Surrogate-model predictions for known or invented materials (not simulated directly).

We ran ML-r²SCAN on Tb(NO₃)₃ (No. 2) and found that its static dielectric constant is 5.48.
We ran ML-r²SCAN and r²SCAN+rVV10 on HgBeTe₂ (No. 8) and found that its static dielectric constant is 14.3.
When Na10O3Cl4 (P-4) is calculated with ML-r²SCAN, the static dielectric constant is 8.8.
When Ag₂MgGeS₄ (No. 7) is calculated with ML-r²SCAN and r²SCAN+rVV10, the static dielectric constant is 8.0.
We ran ML-r²SCAN on C₂₃H₁₄O (No. 2) and found that its static dielectric constant is 4.08.
We ran ML-r²SCAN and r²SCAN+rVV10 on TlPrTe₂ (No. 5) and found that its static dielectric constant is 21.8.
We ran ML-HSE06 on K2Li4Gd4O9 (C2/m) and found that its static dielectric constant is 16.2.
When Sr₂GaSbO₆ (No. 148) is calculated with ML-r²SCANh, the static dielectric constant is 17.7.
We ran ML-r²SCAN on BaCaNi12P8O34 (C2) and found that its static dielectric constant is 8.7.
We ran ML-r²SCANh on Ca2Si3O8 (C2/m) and found that its static dielectric constant is 10.3.
We ran ML-r²SCAN on AcThO2N (P-3m1) and found that its static dielectric constant is 24.8.
When BaErRbS₃ (No. 12) is calculated with ML-r²SCAN, the static dielectric constant is 12.3.
We ran ML-r²SCAN on Ca2Be3P2Pb3O16 (P21) and found that its static dielectric constant is 18.4.
We ran ML-B3LYP on CdAl₂O₃ (No. 9) and found that its static dielectric constant is 9.0.
When Sr2ScTeO6 (R3) is calculated with ML-r²SCAN, the static dielectric constant is 23.8.
When Ni₃HfO₅ (No. 8) is calculated with ML-r²SCAN+U+rVV10, the static dielectric constant is 14.0.